Surrogate-model predictions

crystal & theory & remark & interfacial work of separation [J/m²] \\
\hline
tetragonal Cu$_2$ZnGeSe$_4$ (101) on a tetragonal ZnGeP$_2$ (101) substrate & ML-predicted r2SCAN+rVV10 & - & 0.94 \\
Al3Sc(111) on PdCoO2(01−12) (delafossite structure) & ML-predicted r2SCAN+rVV10 & this method has passed no lab check, and failed one on pairs that react & 2.98 \\
cubic LaCd (110) on a trigonal Ta$_2$C (01$\bar{1}$1) substrate & ML-predicted r2SCAN+rVV10 & - & 2.61 \\
orthorhombic CaH$_2$ (100) on a cubic Rb$_2$SnCl$_6$ (100) substrate & ML-predicted r2SCAN+rVV10 & - & 0.25 \\
cubic CuAu$_3$ (111) on an orthorhombic Ge$_2$ON$_2$ (110) substrate & ML-predicted r2SCAN+rVV10 & this method failed a lab check: work of separation & 1.64 \\
cubic HfC (100) on a rhombohedral FeBO$_3$ (10$\bar{1}$4) substrate & ML-predicted r2SCAN+rVV10 & this method failed a lab check: work of separation & 1.25 \\
tetragonal FePd (101) on an orthorhombic CaTi$_2$O$_4$ (001) substrate & ML-predicted r2SCAN+rVV10 & - & 1.82 \\
trigonal Ta$_2$N (11$\bar{2}$$\bar{1}$) on a rhombohedral Bi$_2$Se$_3$ (0001) substrate & ML-predicted r2SCAN+rVV10 & this method failed a lab check: work of separation & 2.18 \\
Cd (0001)/Nb-terminated Nb$_2$AlC (0001) (211 MAX type) stack & ML-predicted r2SCAN+rVV10 & this method has passed no lab check, and failed one on pairs that react & 3.26 \\
cubic Cu (111) on a monoclinic Cu$_6$Sn$_5$ (001) substrate & ML-predicted r2SCAN+rVV10 & - & 2.42 \\
tetragonal CuPN$_2$ (110) on an orthorhombic GeSe (100) substrate & ML-predicted r2SCAN+rVV10 & - & 0.65 \\
cubic Bi$_2$Ru$_2$O$_7$ (111) on a trigonal PtS$_2$ (0001) substrate & ML-predicted r2SCAN+rVV10 & this method failed a lab check: work of separation & 0.99 \\
R-3 Ba2BiSbO6(11-20) on P-3m1 TiS2(0001) & ML-predicted r2SCAN+rVV10 & - & 0.35 \\
orthorhombic ZrSi$_2$ (001) on a tetragonal Hf$_2$Ge (211) substrate & ML-predicted r2SCAN+rVV10 & - & 3.03 \\
tetragonal Ta$_5$Si$_3$ (101) on an orthorhombic Ge$_2$ON$_2$ (100) substrate & ML-predicted r2SCAN+rVV10 & this method failed a lab check: work of separation & 3.59 \\
cubic NiAl (110) on a rhombohedral AlF$_3$ (01$\bar{1}$2) substrate & ML-predicted r2SCAN+rVV10 & this method failed a lab check: work of separation & 0.38 \\